Estimated by a model fitted to DFT

With ML-HSE06, we obtain for the 1NN complex of Te at a site normally held by O with a single Sc atom replacing Hf in monoclinic HfO2 (P21/c) a stabilization energy of the pair in Sc_Hf(-1) + Te_O(-2) → Sc_Hf–Te_O(-3) of 0.23 eV.
With ML-predicted HSE06, we obtain for an extra, interstitial manganese atom beside a Hf_Si substitution in β-Si3N4 a fixed-charge binding energy (q = -2) of 0.92 eV.
With estimated HSE06, we obtain for Be occupying one Al site and an interstitial Be atom on neighbouring sites in alpha-Al2O3 (R-3c) a binding energy of the complex formed via Be_Al(-1) + Be_i(+2) → Be_Al–Be_i(+1) of 1.92 eV.
With ML-predicted HSE06, we obtain for Be substituting for Si as a nearest neighbour of a single Be interstitial in α-quartz SiO2 a binding energy (positive if they attract) (between neutral defects) of 9.37 eV.
With ML-HSE06, we obtain for the nearest-neighbour pair of the Si vacancy and a single P atom replacing Si in 4H-SiC a binding energy (positive if they attract) (Fermi level at the valence band's top) of 0.03 eV.
With estimated HSE06, we obtain for one Ga atom in place of a host Sc atom adjacent to one F atom in place of a host O atom in bixbyite Sc2O3 a stabilization energy of the pair in F_O(+1) + Ga_Sc(0) → F_O–Ga_Sc(+1) of 0.23 eV.
Calculations on Cl substituting for O and one Lu atom in place of a host Sn atom side by side in alpha-SnO with ML-estimated HSE06 yield an energy released by the reaction Cl_O(+1) + Lu_Sn(-1) → Cl_O–Lu_Sn(0) of 0.34 eV.
Calculations on a N_i interstitial next to interstitial Na in diamond cubic Si (Fd-3m) with ML-HSE06 yield a binding energy with the Fermi level at the valence band's top of 0.16 eV.